Within ML-RPBE, the (001) surface of Ca3La6Mg2InRu3 (P4/nmm) is found to have an adsorption energy of CH3 by RPBE of 0.54 eV.

a-ZrO2 covered by crystalline Zr3Ga, with 2 interfacial O atoms per nm² was studied in ML-r²SCAN (remark: a learned potential made the glass; this method failed a lab check), where its effective work function equals 3.56 eV.

a-ZrO2 covered by CdLu was studied in ML-r²SCAN (remark: a learned potential made the glass; this method failed a lab check), where its effective work function equals 3.56 eV.

Np3VP4F24 (P-42_1m) was studied in ML-r²SCAN (remark: without LO-TO splitting), where its highest zone-center phonon equals 885 cm⁻¹.

Within ML-r²SCAN, copper tantalum nitride (CuTaN2) (R-3m) is found to have a shear modulus of 66 GPa.

the β-Al1.25In0.5Ga0.25O3/β-Al0.5In0.25Ga1.25O3 heterojunction grown on β-Ga2O3(001) was studied in an ML model of a dielectric-dependent hybrid with spin–orbit coupling (remark: this method failed a lab check), where its hole barrier from the first layer into the second equals -0.18 eV.

the ZnSe/AlAs0.8125Sb0.1875 heterojunction grown on In0.25Ga0.75As(001) was studied in ML-HSE06 with spin–orbit coupling (remark: this method failed a lab check), where its hole barrier from the first layer into the second equals -0.71 eV.

Within ML-r²SCAN, a-ZrO2 covered by Al3Hf (remark: a learned potential made the glass) is found to have a unrelaxed work of separation of 2.17 J/m².